Neural-network predictions for known or invented materials (not first-principles results)

When BiCr2SbSe3Te3 [R3] is calculated with ML-r2SCAN+rVV10 and r2SCAN, the largest longitudinal piezoelectric voltage constant is 23 mV m/N.
We ran ML-r2SCAN+rVV10 and r2SCAN on PS10Sb2 [P21212] and found that its largest longitudinal piezoelectric voltage constant is 28 mV m/N.
When As7Ca2PS4Sr14 [P1] is calculated with ML-r2SCAN+rVV10 and r2SCAN, the largest longitudinal piezoelectric voltage constant is 26 mV m/N.
When BaSiAl2Se6 [P1] is calculated with ML-r²SCAN, the largest longitudinal piezoelectric voltage constant is 144 mV m/N.
When O8Rb2V3 [P4bm] is calculated with ML-r2SCAN+U and HSE06, the largest longitudinal piezoelectric voltage constant is 211 mV m/N.
When AlRhS5Sr2 [P2] is calculated with ML-r2SCAN+rVV10 and r2SCAN, the largest longitudinal piezoelectric voltage constant is 84 mV m/N.
When Mg2MnMoO6 [P1] is calculated with ML-r2SCAN+U and PBEsol+U, the largest longitudinal piezoelectric voltage constant is 47 mV m/N.
When Ba3In4O9 [R32] is calculated with ML-r²SCAN, the largest longitudinal piezoelectric voltage constant is 11 mV m/N.
When Tl3AsSe3 [R3m] is calculated with ML-r2SCAN+rVV10 and r2SCAN, the largest longitudinal piezoelectric voltage constant is 205 mV m/N.
When Ba2C3K2O9 [R3] is calculated with ML-r²SCAN, the largest longitudinal piezoelectric voltage constant is 123 mV m/N.
We ran ML-r²SCAN on lithium triniobate [Cm] and found that its largest longitudinal piezoelectric voltage constant is 73 mV m/N.
We ran ML-r2SCAN+rVV10 and r2SCAN on AgEu3P2Te2 [P-4m2] and found that its largest longitudinal piezoelectric voltage constant is 39 mV m/N.
We ran ML-r2SCAN+rVV10 and r2SCAN on S4Sc2Sr [I-42d] and found that its largest longitudinal piezoelectric voltage constant is 45 mV m/N.
When AgZn2InS4 [Cc] is calculated with ML-r²SCAN, the largest longitudinal piezoelectric voltage constant is 59 mV m/N.
We ran ML-r²SCAN on ordered Cs0.5Na0.5NH2 [P6222] and found that its largest longitudinal piezoelectric voltage constant is 12 mV m/N.
When Bi4O12Zr3 [I-43d] is calculated with ML-r²SCAN, the largest longitudinal piezoelectric voltage constant is 13 mV m/N.